Estimated by a model fitted to DFT

Crystal; Space group; Case; Functional; Remark; Result
α-quartz SiO2; -; vacancy–F defect pair (V_{O}–F_{i}); ML-predicted DFT-HSE06; shallow levels aren't counted; (−/+) CTL above the VBM 4.61 eV
MgO; Fm-3m; C on Mg's site next to Hf on Mg's site; ML-predicted DFT-HSE06; shallow levels aren't counted; (+/2+) CTL above the VBM 4.55 eV
monoclinic HfO2; -; I–Zr defect pair (I_{O}–Zr_{Hf}); ML-predicted DFT-HSE06; shallow levels aren't counted; (+/3+) CTL above the VBM 1.12 eV
zinc-blende SiGe; F-43m; Bi on Ge's site next to F on Si's site, an ordered alloy; surrogate DFT-HSE06; shallow levels aren't counted; (−/0) CTL above the VBM 0.97 eV
rutile SnO2; -; Mg–Cl defect pair (Mg_{Sn}–Cl_{i}); surrogate DFT-HSE06; shallow levels aren't counted; (−/0) CTL above the VBM 1.36 eV
alpha-Al2O3; -; Lu–S defect pair (Lu_{Al}–S_{O}); ML-DFT-HSE06; shallow levels aren't counted; (+/2+) CTL above the VBM 1.82 eV
cubic In2O3; -; Ni–F defect pair (Ni_{In}–F_{i}); ML-predicted DFT-HSE06; shallow levels aren't counted; (2−/−) CTL above the VBM 1.78 eV
monoclinic ZrO2; No. 14; Sc–Si defect pair (Sc_{Zr}–Si_{O}); ML-predicted DFT-HSE06; shallow levels aren't counted; (3−/2−) CTL above the VBM 3.64 eV
hexagonal GaN; -; vacancy–Na defect pair (V_{N}–Na_{i}); ML-estimated DFT-HSE06; shallow levels aren't counted; (+/2+) CTL above the VBM 2.4 eV
zinc-blende InP; F-43m; B on In's site next to Si on P's site; surrogate DFT-HSE06; shallow levels aren't counted; (−/2+) CTL above the VBM 0.05 eV
beta-Si3N4; -; Re–Y defect pair (Re_{Si}–Y_{Si}); ML-predicted DFT-HSE06; shallow levels aren't counted; (3−/2−) CTL above the VBM 5.61 eV
zinc blende BN; -; Nb–vacancy defect pair (Nb_{B}–V_{B}); estimated DFT-HSE06; shallow levels aren't counted; (2−/−) CTL above the VBM 4.34 eV
wurtzite AlN; No. 186; Lu–Ti defect pair (Lu_{Al}–Ti_{Al}); estimated DFT-HSE06; shallow levels aren't counted; (−/0) CTL above the VBM 4.81 eV
cubic CaF2; No. 225; Sr–vacancy defect pair (Sr_{Ca}–V_{Ca}); ML-DFT-HSE06; shallow levels aren't counted; (0/+) CTL above the VBM 1.1 eV
β-Ga2O3; -; Nb–Si defect pair (Nb_{Ga}–Si_{O}); ML-estimated DFT-HSE06; shallow levels aren't counted; (4+/6+) CTL above the VBM 1.61 eV
monoclinic HfZrO4; No. 7; In–vacancy defect pair (In_{Hf}–V_{Hf}), chemically ordered alloy; estimated DFT-HSE06; shallow levels aren't counted; (5−/3−) CTL above the VBM 2.17 eV